Surrogate-model predictions

m-hafnium(IV) oxide, S-Y pair (S_O–Y_Hf)
functional: ML-hybrid DFT (HSE06)
binding energy (positive if they attract) (S_O(+8) + Y_Hf(-1) → S_O–Y_Hf(+7)): 1.9 eV